Output of a DFT surrogate for known or invented materials:

[ML-r2SCAN] BaBrF5(100) [P-1, no. 2]: ionization energy = 7.60 eV
[ML-r2SCAN+rVV10] Al2Pt3SeS5(10-2) [P-1, no. 2]: ionization energy = 5.79 eV